Estimated by a model fitted to DFT

surrogate DFT (r2SCAN) gives interstitial Ag (Agᵢ) diffusion in zircon-type O₄SiZr (2+ charge state) a migration barrier of 0.26 eV.